crystal & space group & functional & effective hole mass along the crystallographic c axis [m₀] \\
\hline
Ba$_3$SrOs$_2$O$_9$ & P$\bar{3}$m1 & ML-r2SCAN & 7 \\